compound, symmetry, case, theory, remark, result
glassy As41Se31Si24Ge4, -, -, ML-r²SCAN+rVV10, a learned potential made the glass, ΔE_form -0.10 eV/atom
Er3KTeO3F10, P2/c, -, ML-r²SCAN, -, ε∞ 2.48
Mo2Ga6K3As3S8, Cmcm, -, ML-DD-RSH-CAM with spin-orbit coupling, -, estimated band-gap energy 1.82 eV
Rb2AsP2, Fmmm, -, ML-HSE, -, estimated band-gap energy 1.21 eV
NH4CH2NS2, P-1, -, ML-r²SCAN+rVV10, -, effective mass (holes) 3.3 mₑ
CaAl2/Ga2AsP(110) interface, -, -, ML-r²SCAN, -, interface energy -0.11 J m⁻²
amorphous Ta66Zr25Bi9 oxide, -, -, ML-r²SCAN, a learned potential made the glass, zero-frequency dielectric constant 20.8
NaHf3N4, P63/mmc, -, ML-HSE, -, estimated band-gap energy 0.00 eV
Ni2GaAl3NbMn, I4/mmm, (001) surface plane, ML-r²SCAN, -, electron work function 4.19 eV
amorphous Ta70Zr12Mg11Si7 oxide, -, -, ML-r²SCAN+rVV10, a learned potential made the glass, density ρ 6.81 g/cc
lanthanum oxide La2O3, C2/m, "substitutional Mg on the La site, at the defect's most favorable μ limit", ML-r²SCAN with HSE06 band edges, further charges may be stable, defect formation energy at mid-gap 0.71 eV
Zr2Cu/In2AsP(110) interface, -, -, ML-r²SCAN, -, interface energy -1.24 J m⁻²
Rb2HoNb2O7, Cmcm, -, ML-r²SCAN, -, ħω_p 2.12 eV
TaNiTe5 (2L), -, -, ML-r²SCAN+rVV10, this method failed a lab check, W_sep 0.347 J m⁻²
junction between β-Al0.5In0.25Ga1.25O3 and β-Al0.75Ga1.25O3 grown on β-AlGaO3(010), -, -, an ML model of a dielectric-dependent hybrid + spin-orbit coupling, this method failed a lab check, valence band offset of β-Al0.5In0.25Ga1.25O3 with respect to β-Al0.75Ga1.25O3 0.13 eV
amorphous Ga63Sn37 oxide, -, -, ML-r²SCAN+rVV10, a learned potential made the glass, ΔE_form -1.89 eV/atom